Estimates, from a fitted model

Columns: ML-estimated bulk modulus [GPa]; ML-estimated enthalpy of formation from the elements [eV/atom]; ML-estimated hardness [gigapascals]; ML-estimated Debye temperature Θ_D [kelvin]; ML-estimated heat conductivity [W/(m K)]
ClCuHSe: 29.9 -0.39 1.4 204 1.5
ErBiO4: 149 -2.23 6.4 325 3.5
Mg0.06Fe0.94O: 159 -1.52 5.5 474 4.8
Hf0.11Ti0.89C: 241 -0.97 29 832 34
Cs2SeBr5.75F0.25: 13.4 -1.11 0.76 124 0.41
AgAsMnO4: 88 -1.46 3.4 327 1.8
KLiO4Se (P3m1, No. 156): 28.8 -1.65 1.6 310 1.6
Ba4Se7: 34.7 -1.68 1.4 170 1.0
Ca0.99Er0.01F2.024: 84 -4.25 1.7 508 9
KMnO9P3 (Pbcm, No. 57): 46.7 -2.50 3.9 412 2.1
Ba0.3Sr1.7MgSi2O7: 98 -3.36 6.8 494 1.9
Ca7LaO12: 101 -2.82 6.0 482 2.2
CaCl0.4Br0.6F: 44.5 -3.40 1.2 301 2.0
GdSi4: 95 -0.32 6.1 419 17
ordered GeTe0.5S0.5: 38.7 -0.24 1.5 201 1.0
ClOPd: 41.4 -0.41 3.1 223 9
Ga13N2: 68 -0.07 3.7 294 7.5
Ir0.09Cr0.91O2: 237 -1.97 14 657 10
BrFe0.9I0.1 (F-43m, No. 216): 21.1 -0.60 1.4 152 1.1
Mg0.37Sr2.63O4: 96 -2.76 5.4 400 2.0
hafnium tetrabromide: 11.7 -1.58 0.69 118 0.9
Cl10Mo2ORb4: 16.2 -1.77 1.2 169 0.72
VGe: 146 -0.34 7.2 480 7.2
Pd2S: 139 -0.27 2.3 238 2.6
Co2Hf3O: 189 -1.21 10 291 5.5
O4Sc2Zn: 173 -3.33 10 600 9
Zn2As0.74P1.26O7: 89 -2.07 5.9 452 2.9
Ga7S10 (R32, No. 155): 41.4 -1.05 4.6 299 2.4
Ge2LiO6Sc: 99 -2.56 7.6 518 5.4
As4O15P2SnZn3: 46.4 -1.81 3.9 325 1.5
Cr5Ge6Rb3S22Tl2: 31.0 -0.78 2.6 236 0.8
YC1.4O0.6: 119 -1.51 9 419 7.6